Fe(110)/W₂B(101) interface / ML-r²SCAN+rVV10 (remark: this method failed a lab check) / work of separation 5.0 J/m²
hexagonal Rb₂Si₄O₉ (P6₃/m, No. 176) / ML-DFT (r2SCAN) / electronic permittivity 2.7
triclinic Ga₈Ag₇NaSe₁₆ (P1, No. 1) / ML-r²SCANh / predicted band gap 1.7 eV
Cs2Pu(BO3)2 (P-42m) / ML-DFT (r2SCAN) / mean electron effective mass 9 electron masses
Fm-3m ThN(100) on P4/nmm LaCuOS(001) / ML-r²SCAN+rVV10 (remark: this method failed a lab check) / work of separation 2.0 J/m²
orthorhombic Hf₃GeO₈ (Amm2, No. 38) / ML-DFT (r2SCAN) / electronic permittivity by r2SCAN 4.4
bilayer VSeBr2 / ML-r²SCAN+rVV10 (remark: this method failed a lab check) / work of separation 0.24 J/m²
tetragonal SnAl₂La₂ (301) surface (P4/mbm, No. 127) / ML-DFT (r2SCAN) / surface energy 0.9 J/m²
orthorhombic Ni₅ScGe₂ (Immm, No. 71) / ML-DFT (r2SCAN) / bulk modulus 166 GPa
Ba2InSbO6 (Fm-3m), Si on Sb's site / ML-r²SCAN with HSE06 band edges (remark: further charges may be stable) / transition level above valence band (0/-1) 1.3 eV
orthorhombic AlGeS (010) surface (Cmcm, No. 63), from the bulk band edges / ML-hybrid DFT (HSE06) / ionization potential 5.0 eV
VB2 on Si(111), with segregated Ca / ML-r²SCAN with HSE06 band edges (remark: this method failed a lab check) / electron barrier 0.4 eV
triclinic Al₂Ru₃Si₃ (P1̄, No. 2), missing silicon atom, growth conditions most conducive to defect formation / ML-r²SCAN with HSE06 band edges (remark: further charges may be stable) / formation energy with Fermi level in mid gap 0.6 eV
tetragonal PbSr₃S₄ (P4₂/mmc, No. 131) / ML-r²SCAN and r²SCAN+rVV10 / electronic permittivity 6.4
amorphous Ge0.9Ho0.1O1.95 on GaN / ML-r²SCAN with hybrid band edges (remark: a learned potential made the glass; this method failed a lab check; 4f levels left out) / electron barrier 1.0 eV
Mn3Pd12Ga (P4/mmm) / ML-DFT (r2SCAN) / predicted band gap 0.0 eV
monoclinic ReZn₃V₂Mn₂Si₃ (Pm, No. 6) / ML-DFT (r2SCAN) / shear modulus 80 GPa
amorphous (Ta₂O₅)₀.₇₀₉(ZnO)₀.₂₉₁ / ML-r²SCAN with HSE06's shift (remark: a learned potential made the glass; this method failed a lab check) / predicted Tauc gap 4.7 eV
rhombohedral PdMgLa₂O₆ (R3̄, No. 148), for T = 300 K / ML-DFT (r2SCAN) / isotopically pure lattice thermal conductivity 2.0 W/(m K)
orthorhombic Y₈N (010) surface (Pnnm, No. 58) / ML-DFT (r2SCAN) / work function 3.1 eV
amorphous (SiO₂)₀.₇₅₁(Na₂O)₀.₁₀₅(TiO₂)₀.₁₄₄ / ML-r²SCAN+rVV10 (remark: a learned potential made the glass) / formation energy -2.9 eV/atom
orthorhombic Sr₃GeO (Cmcm, No. 63) / ML-DFT (PBEsol) / predicted band gap 0.0 eV
orthorhombic V₂Mg₃O₈ (Cmce, No. 64), magnesium vacancy migration, ion charge: 2, path: the easiest / ML-r²SCAN on a learned potential's paths / migration barrier 1.1 eV
tetragonal AuIrCa₂Ge (P4/mmm, No. 123) / ML-DFT (r2SCAN) / formation energy -0.6 eV per atom